ML-DFT-r2SCAN gives Ca₂Ge₈Al (P4/mmm) a Pugh's ductility index (B/G) of 2.38.
ML-r2SCAN+rVV10 predicts that WFeBi₂ (P4/nmm) has an absolute DOS spin polarization at EF of 3.8 %.